Surrogate-model predictions

wurtzite ZnO (space group P63mc), Ag on the Zn sublattice in the first coordination shell of P on the O sublattice
functional: estimated HSE06
fixed-charge binding energy (q = -2): -0.39 eV

m-HfO2, first-neighbour pair formed by W at a site normally held by Hf and interstitial Co
functional: estimated HSE06
binding energy for E_F pinned at the conduction band's bottom: 0.91 eV

β-Ga2O3, single Sc atom replacing Ga directly beside substitutional Hf on the Ga site
functional: ML-predicted HSE06
binding energy, neutral complex from neutral partners: 0.09 eV

CaF2 (space group Fm-3m), substitutional Te on the F site with the C_Ca substitutional defect as its nearest neighbour
functional: ML-predicted HSE06
binding energy (positive if they attract) (C_Ca(+2) + Te_F(+5) → C_Ca–Te_F(+7)): 0.34 eV

diamond (C), P on C's site next to interstitial Co
functional: surrogate HSE06
binding energy (positive if they attract) (P_C(0) + Co_i(0) → P_C–Co_i(0)): 1.89 eV

zinc-blende GaAs (space group F-43m), B_Ga-Be_Ga complex
functional: estimated HSE06
binding energy (attraction positive) for B_Ga(0) + Be_Ga(-1) → B_Ga–Be_Ga(-1): -0.07 eV

α-quartz SiO2, complex of a P_Si substitution and a S atom occupying an O site
functional: ML-estimated HSE06
equilibrium binding energy at mid-gap: 0.24 eV

3C-SiC, nearest-neighbour pair of the Ge_Si substitutional defect and the F_Si substitutional defect
functional: ML-predicted HSE06
E_B (neutral): 0.27 eV

HfZrO4 (space group Pc), Al_Hf-In_Zr complex, an ordered alloy
functional: ML-predicted HSE06
binding energy with the Fermi level at the host's own trapped hole's level: 1.09 eV

wurtzite AlN (space group P63mc), Zn_Al-O_i complex
functional: ML-predicted HSE06
charge-conserving binding energy for Zn_Al(0) + O_i(+1) → Zn_Al–O_i(+1): 0.66 eV

rutile SnO2, As_Sn-Cd_Sn pair
functional: ML-estimated HSE06
binding energy for E_F pinned at the valence band's top: 0.2 eV

wurtzite GaN, nearest-neighbour pair of substitutional Li on the Ga site and Br occupying one N site
functional: ML-estimated HSE06
stabilization energy of the pair in Br_N(+2) + Li_Ga(-1) → Br_N–Li_Ga(+1): 2.21 eV